Predictions of a model fitted to DFT for real and hypothetical materials:

formula  symmetry  system  theory  remark  result
tetragonal ordered ZnTe0.5S0.5  I-42d, No. 122  -  ML-r2SCAN meta-GGA  -  mean κ_lat at 300 K with no phonon–isotope scattering (r2SCAN phonon BTE) 14.0 W m-1 K-1
monoclinic Li3H6WC2N15  P2_1/c, No. 14  point defect Vac(N)  ML-DD-RSH-CAM  further charges may be stable  (0/+1) defect level above the top of the valence band 3.88 eV
BaSi7C2S7  P-421m  Si vacancy  ML-HSE06 hybrid DFT  further charges may be stable  (-1/0) defect level above the top of the valence band 1.19 eV
InAs0.4375P0.5625/In0.125Al0.4375Ga0.4375P on InP(001)  -  -  ML-HSE06+SOC  this method failed a lab check  hole barrier from InAs0.4375P0.5625 into In0.125Al0.4375Ga0.4375P 0.16 eV
Tl2Al2Te3Se  C2  Se vacancy, in the growth that favours it most  ML-r²SCAN+rVV10 with HSE06 band edges  further charges may be stable  defect formation energy at mid-gap 1.63 eV
orthorhombic Y2Ir3Si2  Pmma, No. 51  -  ML-r2SCAN meta-GGA  -  incompressibility 171 GPa
melt-quenched amorphous SiTiON (31.5 at.% Si, 4.7 at.% Ti, 46.6 at.% O and 17.2 at.% N)  -  -  ML-r²SCAN with HSE06's shift  a learned potential made the glass; this method failed a lab check  predicted Eg (Tauc) 3.80 eV
AlPSeS3  P1  Al vacancy, in the growth that favours it most  ML-r²SCAN with HSE06 band edges  further charges may be stable  defect formation energy at mid-gap 1.51 eV
orthorhombic Nb12Sn3Sb  Pmmm, No. 47  -  ML-r2SCAN meta-GGA  -  incompressibility 174 GPa
trigonal NbNi4Si3  P-3m1, No. 164  -  ML-r2SCAN meta-GGA  -  Drude plasma frequency 3.87 eV
orthorhombic Rb2WO4  Pnma, No. 62  (001) surface plane  ML-r²SCAN+rVV10  -  ionization potential 5.94 eV
amorphous Si71Mg20Sr9 oxynitride with 23% N  -  -  ML-r²SCAN+rVV10  a learned potential made the glass  Young's modulus E 102 GPa
cubic Fr2LiEuCl6  Fm-3m, No. 225  (110) surface plane  ML-r²SCAN+rVV10  -  surface energy 0.34 J/m²
monoclinic MgPt  C2/m, No. 12  (20-1) surface plane  ML-r2SCAN meta-GGA  -  work function φ 4.06 eV
cubic SeGdPtSn  F-43m, No. 216  -  ML-r2SCAN meta-GGA  -  formation energy from the elements -1.11 eV per atom
tetragonal Ca4PtSn3  P4/mmm, No. 123  -  ML-r2SCAN meta-GGA  -  shear modulus of elasticity 24.6 GPa
triclinic SrSc2(GeO3)4  P-1, No. 2  -  ML-r2SCAN meta-GGA  -  ε_inf 3.32
melt-quenched amorphous Bi-La-O (cation ratio Bi:La = 69:31)  -  -  ML-r²SCAN+rVV10  a learned potential made the glass  Young's modulus E 45.2 GPa
BaB2O3F2  P31m  -  ML-HSE06 hybrid DFT  -  predicted band gap 8.86 eV
rhombohedral Bi  R-3m, No. 166  dilute Cu impurity  ML-r²SCAN+rVV10  -  dissolution energy from the elemental solute 1.65 eV
amorphous Si78Sr18Mg4 oxynitride with 22% N  -  -  ML-r2SCAN meta-GGA  a learned potential made the glass  energy of formation -2.54 eV per atom
tetragonal Cd3Be2O5  P-42_1m, No. 113  -  ML-r2SCAN meta-GGA  -  incompressibility 142 GPa
YPd3 on Ge(111)  -  -  ML-r2SCAN meta-GGA  -  interfacial energy γ 0.13 J/m²
CaSn3/zinc oxide (0001) interface  -  -  ML-r²SCAN with HSE06 band edges  this method failed a lab check  n-SBH -0.09 eV